Properties predicted by machine learning (not simulated directly):

HfGe2/Cd2SeTe(110) / ML-r2SCAN / interface energy per unit area 0.31 J/m2
ZrZn2/4H-SiC(000-1) / ML-r2SCAN / interface energy per unit area 1.02 J/m2
LaH2/Si(110) / ML-r2SCAN / interface energy per unit area 0.19 J/m2
VSi2 on BeTe(110) / ML-r2SCAN / interface energy per unit area 1.74 J/m2
LuSi/diamond(111) / ML-r2SCAN / interface energy per unit area 3.09 J/m2
GdB6/AlGaN2(000-1) / ML-r2SCAN / interface energy per unit area 1.19 J/m2
RhIn/GaN(0001) / ML-r2SCAN / interface energy per unit area 1.67 J/m2
PdCoO2 on InAlP2(110) / ML-r2SCAN / interface energy per unit area -3.00 J/m2
Mg5Ga2 on Si(001) / ML-r2SCAN / interface energy per unit area 0.75 J/m2
MoN on In2AsP(110) / ML-r2SCAN / interface energy per unit area -2.18 J/m2
RuB2/Ga2AsSb(110) / ML-r2SCAN / interface energy per unit area 1.18 J/m2
V3Pt/AlP(001) / ML-r2SCAN / interface energy per unit area 1.00 J/m2